Compound; Symmetry; Theory; Bulk modulus [GPa]
NbICl; P4_2/n, tetragonal; ML-r²SCAN; 19.7
FrAuPuSe3; Cmcm; ML-r²SCAN+rVV10; 31.7
Pd4NaSi4; I4/m, tetragonal; ML-r²SCAN; 112
C13H9ClO2; P-1; ML-r²SCAN; 11.2
RbLiHfTeO6; F-43m; ML-r²SCAN+rVV10; 166
SrLa2Bi2; P4/mbm; ML-r²SCAN+rVV10; 46.8
TcCs2F6; P-3m1, trigonal; ML-r²SCAN; 25.4
VO4BFH; P2_12_12_1, orthorhombic; ML-r²SCAN+U+rVV10; 46.2
Y2Co2Sn2C; C2/m; ML-r²SCAN; 95
UNaBr6; C2, monoclinic; ML-r²SCAN+U+rVV10; 12.2
BiY4Sr4C4; P-3, trigonal; ML-GGA-PBEsol; 41.0
Zn3AuNi5; P-62m, hexagonal; ML-r²SCAN; 172